Predictions of a model fitted to DFT for real and hypothetical materials:

| Formula | Space group | System | Theory | Remark | Result |
|---|---|---|---|---|---|
| RbRuGa2 | P4/nmm | - | ML-r2SCAN+rVV10 | - | density 5.01 g/cm³ |
| Ca5Sc4Zn3Cu6Sn3 | No. 160 | - | ML-DFT (r2SCAN) | - | states at Fermi level 0.443 per eV per atom |
| cubic Ni3Si (100)/4H SiC (11-20) interface | - | - | ML-r2SCAN+rVV10 with HSE06 band edges | this method failed a lab check | hole barrier 1.50 eV |
| ordered NdOI0.5Br0.5 | No. 99 | - | ML-r2SCAN+rVV10 | - | electron mass (in the ab plane) 0.77 m_e |
| La2NiRh4As3 | P-4m2 | - | ML-DFT (r2SCAN) | - | volume 18.0 Å³ per atom |
| cobalt diarsenide | No. 64 | - | ML-DFT (r2SCAN) | - | Poisson ratio 0.230 |
| Mg2Ga2Se5 | No. 164 | evaluated at temperature T = 300 K | ML-r2SCAN+rVV10 | - | median lifetime (heat carriers) 14.5 ps |
| HfTiZr | No. 74 | - | ML-DFT (r2SCAN) | - | resistivity times mean free path 16.7 ×10⁻¹⁶ Ω m² |